Surrogate-model predictions

We ran ML-predicted HSE06 on hafnium replacing zinc next to phosphorus replacing oxygen in zinc oxide ZnO (remark: shallow levels aren't counted) and found that its (3+/2+) CTL below the CBM is 2.38 eV.
When niobium replacing titanium next to a nickel interstitial defect in anatase (TiO2) is calculated with estimated HSE06 (remark: shallow levels aren't counted), the (2+/+) CTL below the CBM is 0.51 eV.
We ran estimated HSE06 on Ca on Ti's site next to Cd on Ti's site in tetragonal SrTiO3 (I4/mcm) (remark: shallow levels aren't counted) and found that its (0/2-) CTL below the CBM is 2.53 eV.
We ran ML-HSE06 on B on Si's site next to C on N's site in β-Si3N4 (P63/m) (remark: shallow levels aren't counted) and found that its (+/0) CTL below the CBM is 5.06 eV.